Machine-learning estimates, not calculations

| formula | symmetry | system | method | result |
|---|---|---|---|---|
| zinc-blende InP | F-43m | Zn_In–K_i center | surrogate HSE06 hybrid DFT | pairing energy (Zn_In′ + K_i^{•} ⇌ (Zn_In–K_i)^{×}, positive if bound) 0.46 eV |
| α-quartz SiO2 | P3221 | vacancy of Si next to interstitial H | ML-HSE06 hybrid DFT | pairing energy (neutral pair from neutral constituents, positive if bound) 4.84 eV |
| c-Si | - | Ag_Si–In_Si center | ML-predicted HSE06 hybrid DFT | pairing energy (neutral pair from neutral constituents, positive if bound) 1.4 eV |
| monoclinic HfO2 | - | Li_Hf–Ni_Hf center | ML-estimated HSE06 hybrid DFT | pairing energy (neutral pair from neutral constituents, positive if bound) 1.03 eV |
| alpha-Al2O3 | R-3c | Hf on Al's site next to interstitial N | ML-HSE06 hybrid DFT | pairing energy (Hf_Al^{×} + N_i′ ⇌ (Hf_Al–N_i)′, positive if bound) 1.05 eV |
| beta-Ga2O3 | C2/m | Be on Ga's site next to Si on O's site | ML-predicted HSE06 hybrid DFT | pairing energy (Be_Ga′ + Si_O′ ⇌ (Be_Ga–Si_O)′′, positive if bound) -0.37 eV |
| rutile SnO2 | P4_2/mnm | Cl_O–N_O center | estimated HSE06 hybrid DFT | pairing energy (Cl_O^{•} + N_O^{••••} ⇌ (Cl_O–N_O)^{•••••}, positive if bound) -1.15 eV |
| α-GaN | - | F_i–Ga_i center | ML-HSE06 hybrid DFT | pairing energy (neutral pair from neutral constituents, positive if bound) 3.63 eV |
| w-AlN | - | Ga_N–S_N center | surrogate HSE06 hybrid DFT | pairing energy (Ga_N^{••••} + S_N^{•} ⇌ (Ga_N–S_N)^{•••••}, positive if bound) -1.5 eV |
| Si2N2O | Cmc2_1 | Ca_Si–Hf_Si center | estimated HSE06 hybrid DFT | pairing energy (Ca_Si′ + Hf_Si^{×} ⇌ (Ca_Si–Hf_Si)′, positive if bound) 0.51 eV |
| 4H-SiC | P63mc | interstitial Cr next to interstitial O | ML-predicted HSE06 hybrid DFT | pairing energy (Cr_i^{×} + O_i^{×} ⇌ (Cr_i–O_i)^{×}, positive if bound) 1.67 eV |
| zinc-blende GaP | - | In_Ga–Sc_Ga center | surrogate HSE06 hybrid DFT | pairing energy (In_Ga^{×} + Sc_Ga^{×} ⇌ (In_Ga–Sc_Ga)^{×}, positive if bound) 0.01 eV |
| hexagonal La2O3 | - | Ga_La–Sn_La center | ML-HSE06 hybrid DFT | pairing energy (Ga_La′′ + Sn_La′ ⇌ (Ga_La–Sn_La)′′′, positive if bound) 0.18 eV |
| CuAu-type In0.5Ga0.5As | - | Fe_In–Si_In center, ordered alloy phase | ML-predicted HSE06 hybrid DFT | pairing energy (Fe_In^{×} + Si_In^{•} ⇌ (Fe_In–Si_In)^{•}, positive if bound) 0 eV |
| hexagonal BN | - | Hf_B–Sr_B center | ML-estimated HSE06 hybrid DFT | pairing energy (Hf_B′ + Sr_B′ ⇌ (Hf_B–Sr_B)′′, positive if bound) 0.71 eV |
| zircon-type ZrSiO4 | - | Br_O–Ta_Si center | surrogate HSE06 hybrid DFT | pairing energy (Br_O^{••} + Ta_Si^{•} ⇌ (Br_O–Ta_Si)^{•••}, positive if bound) -0.3 eV |
| rhombohedral perovskite LaAlO3 | - | Sn_La–v_Al center | surrogate HSE06 hybrid DFT | pairing energy (neutral pair from neutral constituents, positive if bound) 3.69 eV |
| bixbyite In2O3 | - | Ge_In–Cu_i center | ML-HSE06 hybrid DFT | pairing energy (Ge_In^{•} + Cu_i^{••} ⇌ (Ge_In–Cu_i)^{•••}, positive if bound) -0.39 eV |
| C | Fd-3m | In on C's site next to Lu on C's site | ML-estimated HSE06 hybrid DFT | pairing energy (In_C^{•} + Lu_C^{•} ⇌ (In_C–Lu_C)^{••}, positive if bound) 5.72 eV |
| 2H-WS2 | P6_3/mmc | H_i–W_i center | ML-HSE06 hybrid DFT | pairing energy (EF at the VBM, positive if bound) 0.25 eV |
| rutile GeO2 | - | Ge_O–La_Ge center | surrogate HSE06 hybrid DFT | pairing energy (Ge_O′ + La_Ge′ ⇌ (Ge_O–La_Ge)′′, positive if bound) -0.04 eV |
| β-Si3N4 | P6_3/m | Be_i–C_i center | ML-HSE06 hybrid DFT | pairing energy (EF at the VBM, positive if bound) -1.91 eV |
| alpha-SnO | P4/nmm | In on Sn's site next to Ti on Sn's site | estimated HSE06 hybrid DFT | pairing energy (In_Sn′ + Ti_Sn^{×} ⇌ (In_Sn–Ti_Sn)′, positive if bound) -0.01 eV |
| cubic Y2O3 | Ia-3 | Si_Y–Cu_i center | ML-predicted HSE06 hybrid DFT | pairing energy (EF at the CBM, positive if bound) 1.36 eV |
| m-ZrO2 | - | C_Zr–La_Zr center | ML-HSE06 hybrid DFT | pairing energy (C_Zr′′′′ + La_Zr′ ⇌ (C_Zr–La_Zr)′′′′′, positive if bound) 0.02 eV |
| diamond-cubic Ge | - | Cu_i–F_i center | estimated HSE06 hybrid DFT | pairing energy (neutral pair from neutral constituents, positive if bound) 1.21 eV |